formula & space group & case & theory & remark & (0/+1) defect level above the top of the valence band [eV] \\
\hline
Hf$_2$TiS$_6$ & C2/m, #12 & F replacing S & ML-HSE06 & further charges may be stable & 1.01 \\
LiSr$_2$PaS$_5$ & Cmc2$_1$, #36 & S monovacancy & ML-r2SCAN with HSE06 band edges & further charges may be stable & 2.38 \\
CaSc$_2$TiO$_6$ & R3, #146 & F replacing O & ML-r2SCAN with HSE06 band edges & further charges may be stable & 4.13 \\
CsAgO & I4/mmm, #139 & I replacing O & ML-HSE06 & further charges may be stable & 1.96 \\
MgIn$_2$SnAs$_4$ & I$\bar{4}$2m, #121 & Sb replacing Sn & ML-r2SCAN+rVV10 with HSE06 band edges & further charges may be stable & 0.89 \\
BiCuW$_2$O$_8$ & P$\bar{1}$, #2 & Cl replacing O & ML-r2SCAN with HSE06 band edges & further charges may be stable & 1.35 \\
Rb$_2$AgNbS$_4$ & Fddd, #70 & Ba replacing Rb & ML-r2SCAN+rVV10 with HSE06 band edges & further charges may be stable & 2.40 \\
BeGe2P2 & I-4m2 & S on P's site & ML-r2SCAN+rVV10 with HSE06 band edges & further charges may be stable & 0.95 \\
InAlO$_3$ & P6$_3$/mmc, #194 & vanadium replacing In & ML-HSE06 & further charges may be stable & 1.92 \\
SiC & P6$_3$mc, #186 & P replacing C & ML-HSE06 & further charges may be stable & 2.92 \\
YAgMgF6 & P42nm & Zr on Y's site & ML-HSE06 & further charges may be stable & 4.17 \\
MnSc$_2$ZrS$_6$ & R3, #146 & antisite S on the Mn sublattice & ML-HSE06 & further charges may be stable & 0.56 \\
In2TiO5 & Pnma & Sn on In's site & ML-HSE06 & further charges may be stable & 3.66 \\
Ba2MgWO6 & Fm-3m & La on Ba's site & ML-r2SCAN with HSE06 band edges & further charges may be stable & 3.73 \\
Zr$_8$O$_3$N$_9$ & R$\bar{3}$, #148 & interstitial H & ML-r2SCAN with HSE06 band edges & further charges may be stable & 1.82 \\
BeHg4S5 & I-4m2 & S vacancy & ML-HSE06 & further charges may be stable & 0.89 \\
Sn$_3$N$_4$ & Fd$\bar{3}$m, #227 & interstitial Sn & ML-DD-RSH-CAM & further charges may be stable & 1.72 \\
Ba$_2$BeO$_3$ & C2/c, #15 & Sm replacing Ba & ML-r2SCAN with HSE06 band edges & further charges may be stable; 4f levels left out & 4.46 \\
Bi$_2$Mo$_3$O$_{12}$ & Pba2, #32 & interstitial H & ML-HSE06 & further charges may be stable & 3.09 \\
ZrSiO$_4$ & I4$_1$/a, #88 & Nb replacing Zr & ML-HSE06 & further charges may be stable & 3.21 \\
triclinic BiNbO$_4$ & - & F replacing O & ML-r2SCAN with HSE06 band edges & further charges may be stable & 3.24 \\
ZnGeAs$_2$ & I$\bar{4}$2d, #122 & Ir replacing Zn & ML-HSE06 & further charges may be stable & 0.42 \\
BaCd$_2$S$_3$ & P$\bar{3}$m1, #164 & Cl replacing S & ML-HSE06 & further charges may be stable & 2.27 \\
Cu$_3$Sc$_2$AlO$_6$ & C2/m, #12 & Zr replacing Sc & ML-r2SCAN with HSE06 band edges & further charges may be stable & 2.84 \\
ordered CdSnAs$_{1.5}$P$_{0.5}$ & P$\bar{1}$, #2 & Cd monovacancy & ML-r2SCAN+rVV10 with HSE06 band edges & further charges may be stable & 0.22 \\
CdGa$_2$Ge$_2$O$_8$ & P2$_1$/c, #14 & interstitial O & ML-HSE06 & further charges may be stable & 1.31 \\
SrCa4P8 & P21 & P on Ca's site & ML-HSE06 & further charges may be stable & 1.01 \\
RbMg$_3$CdSb$_3$ & Pmm2, #25 & Se replacing Sb & ML-HSE06 & further charges may be stable & 1.16 \\
Sr3CdSb2O9 & P63/mmc & Gd on Cd's site & ML-DD-RSH-CAM & further charges may be stable; 4f levels left out & 5.28 \\
SrCa3O4 & Cmmm & Si on Ca's site & ML-HSE06 & further charges may be stable & 3.95 \\
Cs$_2$PdF$_6$ & Fm$\bar{3}$m, #225 & F monovacancy & ML-HSE06 & further charges may be stable & 1.41 \\
NaAgSc$_2$O$_4$ & P2/m, #10 & Ag monovacancy & ML-r2SCAN with HSE06 band edges & further charges may be stable & 0.29 \\